Output of a DFT surrogate for known or invented materials

| Compound | Symmetry | System | Method | Remark | Transition level above valence band (+1/0) [eV] |
|---|---|---|---|---|---|
| Ho3ScO6 | #206 | oxygen vacancy defect | ML-DD-RSH-CAM | further charges may be stable; 4f levels left out | 5.13 |